Machine-learning estimates, not calculations

ML-HSE06 gives the P_Hf-V_O complex in monoclinic HfO2 a binding energy (positive if they attract) (Fermi level at the conduction band's bottom) of 1.64 eV. surrogate HSE06 predicts that a Cl_C substitution paired with an iron interstitial in 4H-SiC has a binding energy associated with Cl_C(-1) + Fe_i(0) → Cl_C–Fe_i(-1) of 1.06 eV.